A fitted model's guesses for possibly hypothetical materials (not simulated directly)

When CaB4Se7 (Pmn2_1, No. 31) (300 K) is calculated with ML-DFT (r2SCAN), the isochoric heat capacity per unit volume is 1.79 MJ/(m³ K).